Learned estimates of DFT results for real and hypothetical materials (not first-principles results):

With ML-r²SCAN, we obtain for the Fe3Zn2 (101) surface (space group Pmmm, orthorhombic) a work function φ of 4.33 eV.
Calculations on AlCN2Ti4 (space group P6_3/mmc, hexagonal) with ML-r²SCAN (remark: without LO-TO splitting) yield a top zone-centre optical mode of 686 cm^-1.
Calculations on the Ca5Ru4Ti (11-20) surface (space group P-3m1, trigonal) with ML-r²SCAN yield a work function φ of 2.89 eV.
Calculations on MoSi2-type TaNi2(001) on a trigonal GeO2(10-11) substrate with ML-r2SCAN+rVV10 (remark: this method failed a lab check) yield a work of separation (WoS) of 2.50 J m-2.
Calculations on SrGeSeO6 (space group P312) with ML-r2SCAN+U and HSE06 yield a static relative permittivity of 9.3.
With ML-G0W0 with spin-orbit coupling, we obtain for ordered CaIn2As1.5P0.5 (space group P3m1, trigonal) a predicted band gap of 0.75 eV.
With ML-r2SCAN+rVV10 with HSE06 band edges, we obtain for the rhombohedral SrSn2As2(0001)/monoclinic ZnWO4(010) interface (remark: this method failed a lab check) an n-type SBH of 0.45 eV.
Calculations on the 413 MAX phase AlTi4N3(0001)/tetragonal Bi2O2Te(103) interface with ML-r2SCAN+rVV10 with HSE06 band edges (remark: this method failed a lab check) yield an n-type SBH of -0.45 eV.
With ML-HSE, we obtain for N at the O position in GeO5Sr3 (space group P4/ncc, tetragonal) (remark: further charges may be stable) a trap level E_t − E_v (0/−1) of 1.44 eV.
Calculations on SSe3SnSr3 (space group R3m, rhombohedral) with ML-r2SCAN+rVV10 yield a predicted band gap of 1.05 eV.
Calculations on interstitial H in Cu2GaAlTe4 (space group I-4) with an ML model of the study of a defect (r2SCAN+rVV10, against HSE06's band edges) (remark: further charges may be stable) yield an energy of formation of the defect with the Fermi energy at the gap centre, in the growth limit that favours it of 1.68 eV.
Calculations on migration of the Cu vacancy in CuGa11In2Te16 (space group P-42m, tetragonal) (ion charge: 2, path: the easiest) with ML-HSE06 on a learned potential's paths yield a migration barrier of 1.33 eV.
Calculations on P migration by the vacancy mechanism in AsP3 (space group R3m) (path: the easiest) with ML-r2SCAN on a learned potential's paths yield a migration barrier of 0.59 eV.
With ML-r²SCAN, we obtain for the C12H17BO4S (01-1) surface (space group P-1, triclinic) (from the bulk band edges) an ionization potential (IP) of 5.52 eV.
Calculations on LiAl5S8 (space group F-43m) with ML-r²SCAN yield a heat of formation of -1.32 eV/atom.
Calculations on the BaGa3Ni5 (100) surface (space group Pmma, orthorhombic) with ML-r²SCAN yield a work function φ of 3.26 eV.